To the reader: each result here is what a machine-learned model estimates the named functional would give, not a calculation or measurement. Some random noise has been added.

Within the surrogate HSE06 approximation, the binding energy (cost of moving the two defects far apart, all species neutral) for a defect pair in SiGe (F-43m) with La at a site normally held by Ge next to one Ga atom in place of a host Si atom takes the value about 0.8 eV.
For the incremental interstitial binding energy for N at an interstitial site attached to the In4V complex in Si (Fd-3m) (remark: all defects neutral), the surrogate HSE06 value is 1.9 eV.
Our surrogate HSE06 estimate of the pair dissociation energy (energy needed to split the neutral pair into isolated neutral defects) for the Co-on-Si substitution as a nearest neighbour of a vacancy left by a missing Si atom in 3C-SiC is 1.51 eV.
The film-substrate work of separation (including relaxation, with the impurity remaining on the surface where it is more stable) obtained with surrogate r2SCAN+rVV10 for Ag(111) in contact with rhombohedral perovskite-type LaAlO3(10-14) across an interface containing F at a dose of 4.9e14 cm^-2 (remark: this method failed a lab check: a work of adhesion's change between two substrates) is 1.8 J/m².
Property: dopant segregation energy (best interface site relative to the semiconductor interior, negative if the interface is preferred); system: NbB2 on Si(110) with interstitial O at the interface (remark: an idealized interface); surrogate r2SCAN value: about -0.36 eV.
Surrogate HSE06 puts the defect binding energy (pair and separate parts all uncharged, positive means bound) for Hf at an interstitial site directly beside a single In atom replacing Ga in zinc-blende GaSb at 0.74 eV.
For the neutral-pair binding energy (positive when the pair is more stable than its separate neutral parts) of Li at an interstitial site adjacent to one C atom in an interstitial position in fluorite CaF2, surrogate HSE06 yields 4.1 eV.
Result for the defect in germanium made by adding one B atom in an interstitial position to a vacancy with four B on neighbouring lattice sites, surrogate HSE06 level, trap binding energy (last interstitial only, all species neutral, positive if trapped): 3.5 eV.
Estimated energy of segregation (dopant at the optimal interface site minus dopant in the semiconductor) for the Mg (hcp)/SiGe(001) heterointerface hosting the Hf_i defect (remark: an idealized interface) (surrogate r2SCAN): -2.8 eV.
The surrogate HSE06 functional places the interstitial-to-cluster binding energy for an extra Zr atom between lattice sites added to the vacancy-dopant cluster Sb2V in germanium (remark: all defects neutral) at 2.7 eV.
Result for the In(101)/RuSi(110) (caesium chloride structure) boundary decorated with 13.9 atoms of Cr per square nanometre (remark: not checked against measurements), surrogate r2SCAN level, work of separation after relaxation: 3.01 J/m2.
In surrogate r2SCAN, the segregation energy (final minus initial energy as the dopant leaves the semiconductor interior for the best interface site) associated with the Nb interstitial at the buried interface of Pt3Si (cementite type)-covered SiGe(110) (remark: an idealized interface) is about -2.6 eV.
The surrogate r2SCAN functional places the segregation energy (best interface site versus semiconductor bulk, negative values favour pile-up) for one Pd atom in an interstitial position at the boundary between SiGe(001) and a film of Mo (bcc) (remark: an idealized interface) at -1.8 eV.
In the case of a single Cu interstitial placed at the W5Si3-on-Si(111) interface (remark: an idealized interface), the segregation energy (final minus initial energy as the dopant leaves the semiconductor interior for the best interface site) from surrogate r2SCAN is -1.8 eV.
Using surrogate HSE06, we find that the cumulative binding energy for a complex of one vacancy and two Sn and one S on adjoining lattice sites in germanium (remark: all defects neutral) is 3.3 eV.
